Estimated by a model fitted to DFT

- ZnO (P63mc), F in interstitial configuration carrying total charge +1, wurtzite: estimated r2SCAN kinetic barrier to long-range diffusion 1.38 eV